Learned estimates of DFT results for real and hypothetical materials.

[ML-r²SCAN] H2VN2 in P4_2/nmc: predicted bandgap = 0.04 eV
[ML-r²SCAN+rVV10] amorphous Ag10Sr8Se50S32 (at.%) (remark: a learned potential made the glass): modulus of elasticity in tension = 20.3 GPa
[ML-r²SCAN+rVV10 with HSE06 band edges] NiAl(110)–Sr-terminated SrHfO3(101) interface: Φ_Bn = 1.92 eV
[ML-r²SCAN+rVV10 with HSE06 band edges] cubic KHgF3(100)/B3 BeTe(110) heterointerface: valence band lineup (KHgF3 measured from BeTe) = -1.74 eV
[ML-HSE06] Ba4Sb2O in I4/mmm: ε_∞ = 7.69
[ML-r²SCAN] BaGe3Se4 in Pm: r2SCAN electronic dielectric constant = 11.0
[ML-r²SCAN+rVV10 with HSE06 band edges] In(101)–GaPO4(01−12) interface: Φ_Bn = 2.28 eV
[ML-r²SCAN with HSE06 band edges] PdH on AlN(0001) (remark: this method failed a lab check): Φ_Bn = 3.12 eV
[ML-r²SCAN+rVV10 with HSE06 band edges] Cr(110)–LaScO3(010) interface: Φ_Bn = 2.22 eV
[ML-r²SCAN] amorphous Co50Si24Zr26 (remark: a learned potential made the glass): mass density ρ_m = 7.15 g/cm³
[ML-r²SCAN+rVV10 with HSE06 band edges] monolayer Sb2Te3 on TaN(100) (remark: this method failed a lab check): Φ_Bn = -0.36 eV
[ML-r²SCAN] amorphous Ta64Ga21Co15 oxynitride with 50% N (remark: a learned potential made the glass): ε_s = 21.9
[ML-r²SCAN+rVV10 with HSE06 band edges] P63/mmc Mg(10-10) on Fm-3m K2S(111) (remark: this method failed a lab check): Φ_Bn = 0.80 eV
[an ML model of a dielectric-dependent hybrid+SOC] β-Ga2O3/β-Al1.25Ga0.75O3 on β-Al0.25In0.25Ga1.5O3(−201) (remark: this method failed a lab check): valence band lineup (β-Ga2O3 measured from β-Al1.25Ga0.75O3) = 0.26 eV
[ML-r²SCAN+U] CaInAlO4 in Pnma: bulk modulus K = 154 GPa
[ML-HSE06+SOC] In0.625Al0.375As0.5625P0.4375/Ga0.5In0.5As interface, pseudomorphic on InP(110) (remark: this method failed a lab check): valence band lineup (In0.625Al0.375As0.5625P0.4375 measured from In0.5Ga0.5As) = -0.35 eV